This document contains no calculations or measurements, only machine-learned estimates of what each named method would give. Some random noise has been added.

Within surrogate HSE06, the pairing energy (neutral pair from neutral constituents, energy released on pairing) for a Pd–Sn defect pair (PdGe–SnGe) in zincblende Si$_{0.5}$Ge$_{0.5}$ (atomically ordered alloy) comes to 0.13 eV.
The table lists the surrogate HSE06 association energy for neutral defects (energy cost of separating the pair) for the complex formed by chlorine in an interstitial position and carbon in an interstitial position in diamond cubic Si (Fd-3m, cubic) as 1.32 eV.
Evaluating the binding energy (positive if they attract) (between neutral defects) for substitutional Cl adjacent to substitutional Si in α-Ge with surrogate HSE06 gives 0.5 eV.
As for a complex of one vacancy and three Se on adjoining lattice sites in α-germanium with sodium at an interstitial site attached (remark: all defects neutral), the incremental interstitial binding energy with surrogate HSE06 comes out at about 2.2 eV.
The E_bind (neutral defects, positive means attraction) obtained with surrogate HSE06 for a copper–sodium defect pair (Cu_i–Na_i) in zincblende Si0.5Ge0.5 (#216, ordered alloy phase) is 0.96 eV.
The total association energy (energy released when the vacancy and all dopants come together, all species neutral) that surrogate HSE06 assigns to a vacancy with one Ga and two Sb on neighbouring lattice sites in Si is 4.6 eV.
If surrogate HSE06 is used for a single vacancy adjacent to a substitutional Cr atom (Va(Ge)–Cr(Ge)) in α-Ge, the resulting binding energy of the complex (energy cost of separating the pair) for neutral defects is about 1.6 eV.
Entry for a vacancy with two Te and one In on neighbouring lattice sites in Ge: surrogate HSE06 cluster binding energy (isolated neutral vacancy and dopants minus the neutral cluster) = 5.9 eV.
The predicted binding energy of the added interstitial for the defect in α-Ge made by adding the N_i defect to a vacancy decorated with one Sb on adjacent substitutional sites (remark: all defects neutral), using surrogate HSE06, is 3.0 eV.
Checked the surrogate HSE06 complex binding energy (energy released on pairing) for neutral defects for a defect pair of a substitutional Y dopant and a substitutional Cr dopant in diamond cubic Si (Fd$\bar{3}$m) and got 2.7 eV.
